Surrogate-model predictions

Compound & Method & Remark & Work of separation [J/m²] \\
\hline
trigonal Ni2In3(10-10)/hexagonal Zr(10-10) junction & ML-predicted r²SCAN+rVV10 & - & 3.34 \\
V(110)/CoSi(001) interface & ML-predicted r²SCAN+rVV10 & this method has passed no lab check, and failed one on pairs that react & 4.96 \\
orthorhombic PtSi(100)/rhombohedral RbHoS2(11-20) junction & ML-predicted r²SCAN+rVV10 & this method failed a lab check: work of separation & 1.34 \\
K(110)/SnO2-terminated BaSnO3(001) interface & ML-predicted r²SCAN+rVV10 & this method failed a lab check: a work of adhesion's change between two substrates & 1.71 \\
L12 ScRh3(111)/monoclinic Nb6C5(021) junction & ML-predicted r²SCAN+rVV10 & - & 3.92 \\
γ-Sr2GeSe4(010)/pyrochlore Gd2Sn2O7(110) junction & ML-predicted r²SCAN+rVV10 & - & 0.83 \\
P42/nmc HfO2(100) on I4/mmm BaO2(001) & ML-predicted r²SCAN+rVV10 & - & 0.77 \\
zircon-type CaCrO4(110)/cuprite Cu2O(111) junction & ML-predicted r²SCAN+rVV10 & - & 1.12 \\